# Surrogate-model predictions for real and hypothetical materials (not calculations)

When Ca$_2$CuO$_6$U(213) surface in I4/m is calculated with ML-r2SCAN meta-GGA, the surface formation energy is 0.96 J/m2.

We ran ML-r2SCAN meta-GGA on AlIr(110) surface in Pm$\bar{3}$m and found that its surface formation energy is 1.99 J/m2.